ML-r2SCAN+U+rVV10, with HSE06's ε∞ gives Sr$_{2}$CoInO$_{5}$ (space group #36) a static dielectric constant ε$_{0}$ of 15.2.
ML-DFT (r2SCAN) predicts that CaSc$_{2}$SnO$_{6}$ (space group #2) has a static dielectric constant ε$_{0}$ of 13.5.
ML-r2SCAN+U, with HSE06's ε∞ predicts that NiTi(PO$_{4}$)$_{2}$ (space group #12) has a static dielectric constant ε$_{0}$ of 12.4.
ML-DFT (r2SCAN) gives PrVS$_{4}$ (space group #141) a static dielectric constant ε$_{0}$ of 12.2.
ML-r2SCAN+U and HSE06 predicts that huntite-type ErFe₃(BO₃)₄ (space group R32, no. 155) has a static dielectric constant ε$_{0}$ of 15.3.
ML-DFT (r2SCAN) predicts that ordered PbZr$_{0.75}$Ti$_{0.25}$O$_{3}$ (space group #111) has a static dielectric constant ε$_{0}$ of 84.
ML-r2SCAN and HSE06 predicts that Rb2Ca3Bi2O9 (space group R32) has a static dielectric constant ε$_{0}$ of 10.0.
ML-hybrid DFT (HSE06) gives SrTeO$_{4}$ (space group #156) a static dielectric constant ε$_{0}$ of 9.7.
ML-r2SCAN and r2SCAN+rVV10 predicts that CaCd$_{4}$Te$_{5}$ (space group #160) has a static dielectric constant ε$_{0}$ of 9.3.
ML-r2SCAN and r2SCAN+rVV10 gives Cs$_{2}$Cu$_{3}$Au$_{3}$S$_{4}$ (space group #2) a static dielectric constant ε$_{0}$ of 7.8.
ML-r2SCAN+U and HSE06 gives the indium scandium fluoride InScF₆ (space group P1̄) a static dielectric constant ε$_{0}$ of 6.6.
ML-r2SCAN+U and HSE06 predicts that Sc$_{2}$WO$_{6}$ (space group #60) has a static dielectric constant ε$_{0}$ of 27.7.